crystal	method	remark	energy of formation ΔEf [eV/atom]
amorphous Hf91Sc9 oxynitride with 17% N	ML-r2SCAN+rVV10	a learned potential made the glass	-3.38
amorphous TaAsSb (atomic ratio Ta:As:Sb = 39:42:19)	ML-r2SCAN+rVV10	a learned potential made the glass	-0.19
amorphous Zr20.1Si9.2La4.8O65.9	ML-r2SCAN+rVV10	a learned potential made the glass	-3.50
amorphous SiAsTeSe (atomic ratio Si:As:Te:Se = 8:52:23:17)	ML-r2SCAN+rVV10	a learned potential made the glass	0.03